Output of a DFT surrogate for possibly hypothetical materials (not simulated directly).

We ran ML-HSE06 on monoclinic Sr$_3$GaZnRuO$_8$ (space group #5) and found that its high-frequency dielectric constant is 4.74. When cubic PtZrO$_4$ (space group #220) is calculated with ML-PBE0, the high-frequency dielectric constant is 5.74.